ML-r²SCAN predicts that CaMgPd$_{2}$Ga$_{2}$ (P$\bar{3}$m1) has an E$_{f}$ of -0.69 eV atom⁻¹.
ML-r²SCAN gives Ag$_{9}$Bi$_{2}$AuS$_{8}$ (Pnma) (calculated at 300 K) an isotope-pure lattice thermal conductivity (LTC) of 0.33 W/(m·K).
ML-r²SCAN predicts that the (21-31) surface of La3AuGeS7 (P63) has an ionization energy of 5.34 eV.
ML-r2SCAN+rVV10 gives Si$_{12}$H$_{10}$MnAs$_{2}$O$_{6}$ (C2/c) a G-modulus of 9.9 GPa.
ML-r²SCAN predicts that Co2Mo6HN2 (Pmma) has a B$_{0}$ of 287 GPa.
ML-r²SCAN gives ClPdAgSn$_{2}$ (I$\bar{4}$m2) an estimated energy gap of 0.00 eV.
ML-r²SCAN predicts that the (010) surface of GaCoO3 (Imm2) has a surface energy per unit area of 1.64 J/m2.
ML-GW (G0W0 from r2SCAN) gives tricadmium silicate (Cd$_{3}$SiO$_{5}$) (R3m) an estimated energy gap of 2.40 eV.
ML-r²SCAN predicts that Ag$_{2}$MgGeS$_{4}$ (Pc) has a B$_{0}$ of 58 GPa.
ML-r2SCAN+rVV10 gives the antifluorite Ir$_{2}$P(110)/rhombohedral GeTe(11$\bar{2}$0) interface (remark: this method failed a lab check) a W$_{sep}$ of 2.09 J/m2.
ML-r²SCAN predicts that La$_{3}$Ge$_{4}$ (P2$_{1}$) has a G-modulus of 36.2 GPa.
ML-r²SCAN gives TiCo$_{4}$In$_{11}$ (P2/m) a resistivity ρ at 300 K of 71 μΩ-cm.
ML-r²SCAN predicts that aluminum containing dissolved rhenium at 800 kelvin has a segregation free energy at grain boundaries (ΔF$_{seg}$) of -0.29 eV.
ML-r2SCAN+rVV10 gives amorphous La83Y17 oxide (remark: a learned potential made the glass) a mass density (ρ) of 6.02 g/cm³.
ML-r2SCAN+rVV10 gives HfO$_{2}$-La$_{2}$O$_{3}$-Al$_{2}$O$_{3}$ glass (molar ratio 64.9:30.4:4.7) (remark: a learned potential made the glass) a Young's modulus E of 107 GPa.
ML-r²SCAN gives CaMg$_{3}$Rh (P2$_{1}$/m) an E$_{f}$ of -0.26 eV atom⁻¹.
ML-r²SCAN gives In$_{7}$Si (R3m) a resistivity ρ at 300 K of 21.9 μΩ-cm.
ML-r²SCAN gives the (100) surface of CdTa4N3 (I4mm) a surface energy per unit area of 1.66 J/m2.
ML-r²SCAN predicts that Ho$_{28}$Er$_{4}$Bi$_{7}$PbS$_{24}$ (P6$_{3}$/mmc) (remark: 4f levels left out) has an estimated energy gap of 0.00 eV.
ML-r2SCAN+rVV10 with HSE06 band edges predicts that monolayer MoTe$_{2}$/PdTe$_{2}$ (remark: this method failed a lab check) has an E$_{c}$ − E$_{F}$ at the interface of 0.84 eV.
ML-r2SCAN+rVV10 gives the tetragonal SrGa$_{4}$(112)/trigonal Ag$_{2}$BaS$_{2}$(10$\bar{1}$1) interface (remark: this method failed a lab check) a W$_{sep}$ of 0.83 J/m2.
ML-HSE predicts that Ag vacancy in AgInTe2 (I-42d) (remark: further charges may be stable) has a (0/−1) acceptor level above the valence band of 0.05 eV.
ML-r2SCAN+rVV10 gives Al$_{0.57}$Si$_{0.26}$B$_{0.17}$O$_{0.88}$N$_{0.5}$ glass (remark: a learned potential made the glass) a formation energy relative to the pure elements of -2.30 eV atom⁻¹.
ML-r²SCAN predicts that LuPd6Zn2 (P42/mnm) has a G-modulus of 49 GPa.
ML-r²SCAN gives Ba15Cu4Ag2W2Au (R3) an unscreened plasma frequency of 1.31 eV.
ML-r²SCAN predicts that SrNiIrGa (F$\bar{4}$3m) has an unscreened plasma frequency of 4.04 eV.
ML-r²SCAN gives Zn$_{3}$Al$_{2}$Si$_{6}$O$_{18}$ (Cccm) a static dielectric constant κ of 5.02.
ML-r²SCAN predicts that Ac$_{3}$O$_{4}$Br (Cmcm) has a static dielectric constant κ of 14.9.
ML-HSE gives Te on Cd's site in MgCd3Te4 (P-43m) (remark: further charges may be stable) a (+1/0) donor level above the valence band of 0.60 eV.
ML-r2SCAN+rVV10 gives an ordered Ba$_{0.75}$Ca$_{0.25}$S(110) slab (P4/mmm) (from the bulk band edges) an ionization energy of 4.58 eV.
ML-HSE predicts that a MgScGaO$_{4}$(001) slab (P2/m) (from the bulk band edges) has an ionization energy of 7.82 eV.
ML-r2SCAN+rVV10 gives an YInSe$_{2}$(10$\bar{1}$0) slab (P6$_{3}$/mmc) an ionization energy of 4.54 eV.